Estimates, from a fitted model

# ML-estimated maximum zone-centre phonon frequency [wavenumbers]; ML-estimated enthalpy of formation ΔH_f [eV atom⁻¹]; ML-estimated Debye temperature [kelvin]; ML-estimated volume per atom [Å³]
Eu₀.₅Ba₀.₅O | 250, -3.1, 305, 18.77
P3̄m1 Rb₂FeGa₂ | 274, -0.09, 149, 34.3
Co₁.₉₉Hg₀.₀₁O₃ | 671, -1.3, 587, 9.10
Hf₀.₂Zr₀.₈SiO₄ | 1018, -3.5, 683, 10.95
Si₀.₉₇Ge₀.₀₃ | 523, -0.06, 605, 20.2
NdCoN₅O₁₀ | 1576, -0.9, 287, 12.87
Ba₀.₀₂Sr₁.₉₈Fe₀.₉₇Te₀.₈₉O₆ | 761, -2.4, 451, 12.50
Na₃DySb₂ | 187, -0.74, 241, 27.4
I4/mmm TmZr₀.₈Y₀.₂Sb | 205, -0.9, 246, 25.0
Gd₂C₃ | 1131, -0.38, 401, 14.41
Pr₃MnO₈ | 754, -2.9, 376, 13.73
Sn₃As₂S₈ | 387, -0.41, 210, 23.9
Ga₀.₉₇Pd₄Br₀.₀₃ | 222, -0.41, 292, 14.62
Mo₂N₃ | 820, -0.33, 631, 10.31
Y₂Se₂Te | 204, -2.0, 221, 30.1
MgNi₂Se₃ | 282, -0.65, 263, 17.66
F | 1108, -0.22, 157, 15.15
NaZn₃AgC₁₄N₂₀ | 2413, 0.25, 261, 15.78
RbB₃H₁₂Pd₂ | 2807, -0.18, 237, 11.30
NaI₄Au | 202, -0.49, 104, 37.1
K2Sb8NiH16C8 | 2668, 0.13, 187, 16.37
Ba₂MoO₅ | 870, -2.8, 313, 15.92
InAs₀.₈₂Sb₀.₁₈ | 220, -0.25, 236, 29.0
BaNb₂RuO₈ | 897, -2.6, 400, 13.66